{"formula": "CaNiCrO(PO4)2", "sg": "Pnma", "xc": "ML-HSE", "predicted energy gap [eV]": 2.51}
{"formula": "Cd2TePo", "sg": "Cmmm", "xc": "ML-HSE", "predicted energy gap [eV]": 0.62}
{"formula": "Mg4GeSiO8", "sg": "F-43m", "xc": "ML-DD-r2SCANH with spin-orbit coupling", "predicted energy gap [eV]": 7.82}
{"formula": "La6Sb3As2Se", "sg": "C2/m", "xc": "ML-HSE", "predicted energy gap [eV]": 0.00}